Surrogate-model predictions

1. β-Ga2O3, substitutional P on the O site immediately neighbouring substitutional Hf on the Ga site: ML-estimated HSE06 binding energy (positive if they attract) (Hf_Ga(+1) + P_O(+1) → Hf_Ga–P_O(+2)) -0.65 eV
2. polar orthorhombic HfO2, nearest-neighbor pair of a Ni_i interstitial and a missing Hf atom: surrogate HSE06 binding energy (attraction positive) for v_Hf(-4) + Ni_i(0) → v_Hf–Ni_i(-4) 1.62 eV
3. Si, complex of a substitutional palladium dopant and a vanadium interstitial defect: ML-predicted HSE binding energy (positive if they attract) (Pd_Si(-1) + vanadium_i(0) → Pd_Si–vanadium_i(-1)) 1.51 eV
4. wurtzite GaN, one Ga atom in an interstitial position paired with substitutional Ta on the Ga site at nearest-neighbour distance: ML-HSE06 pair binding energy at total charge +5 -2.16 eV
5. alpha-Al2O3 (R-3c), single Sb atom replacing Al adjacent to the Hf_Al substitutional defect: ML-estimated HSE06 binding energy evaluated at the conduction band's bottom 1.38 eV
6. HfZrO4 (Pc), Li_Zr-Y_Zr complex, an ordered alloy: ML-HSE06 binding energy (positive if they attract) (Li_Zr(-3) + Y_Zr(-1) → Li_Zr–Y_Zr(-4)) -0.35 eV
7. wurtzite AlN (P63mc), nearest-neighbour configuration of As on the N sublattice and a single Ba atom replacing Al: ML-HSE06 stabilization energy of the pair in As_N(+1) + Ba_Al(0) → As_N–Ba_Al(+1) 1.63 eV